crystal	symmetry	functional	result
Ag2MgSiS4	I-4	ML-DFT (r2SCAN)	high-frequency dielectric constant ε_∞ 5.3
PoSe₄₇Si₂₄	P1	ML-r²SCAN and PBEsol+U	high-frequency dielectric constant ε_∞ 5.6
K5Al7Ni2O16	Cmcm	ML-DFT (r2SCAN)	high-frequency dielectric constant ε_∞ 3.0
Mg2SiSe4	I-4	ML-DFT (r2SCAN)	ε_∞ (r2SCAN) 5.0
AlCs₃O₃	C2/m	ML-r²SCANh	high-frequency dielectric constant ε_∞ 3.0
AlLa₃Te₆	P2₁2₁2	ML-DFT (r2SCAN)	high-frequency dielectric constant ε_∞ 10
CaO₆RaSn₂	P321	ML-DFT (r2SCAN)	high-frequency dielectric constant ε_∞ 3.7
C₁₂H₂₀S₆	I4₁/a	ML-DFT (r2SCAN)	ε_∞ (r2SCAN) 3.0
Li₂Se₆H₂S₄·2H₂O	C2/m	ML-DFT (r2SCAN)	high-frequency dielectric constant ε_∞ 5.8
LaRb₃S₆Tm₂	P2₁/m	ML-r²SCAN and r²SCAN+rVV10	high-frequency dielectric constant ε_∞ 4.5
ErS₃Sb	Pnma	ML-r²SCAN and r²SCAN+rVV10	high-frequency dielectric constant ε_∞ 8
Ag₃Bi₃Se₈Ti	R-3m	ML-hybrid DFT (HSE06)	high-frequency dielectric constant ε_∞ 17
In₂SeTe₂	Imm2	ML-DFT (r2SCAN)	ε_∞ (r2SCAN) 8.0
Ba7Hg2Zn4Hf4O21	Cmmm	ML-DFT (r2SCAN)	ε_∞ (r2SCAN) 4.6
HfO₁₁SrV₂W	Cc	ML-DFT (r2SCAN)	ε_∞ (r2SCAN) 3.9
V2S5	Pnma	ML-DFT (r2SCAN)	high-frequency dielectric constant ε_∞ 11
O₅PbSr₄	C2/m	ML-DFT (r2SCAN)	ε_∞ (r2SCAN) 4.3
Ca₃O₆W	R-3	ML-hybrid DFT (HSE06)	high-frequency dielectric constant ε_∞ 3.5
GeLi₂S₄Te	P2₁/c	ML-DFT (r2SCAN)	high-frequency dielectric constant ε_∞ 6.1
OS	P2₁2₁2₁	ML-r²SCAN and r²SCAN+rVV10	high-frequency dielectric constant ε_∞ 3.5
AuLa₃O₇Si	P6₃	ML-DFT (r2SCAN)	high-frequency dielectric constant ε_∞ 4.5
O₂₅Sb₃Ta₂V₅	P2₁/c	ML-hybrid DFT (HSE06)	high-frequency dielectric constant ε_∞ 3.7
BaNiCl4	Cmc21	ML-r²SCAN and HSE06	high-frequency dielectric constant ε_∞ 3.3
AgBrH₃N	P2₁/m	ML-hybrid DFT (HSE06)	high-frequency dielectric constant ε_∞ 3.3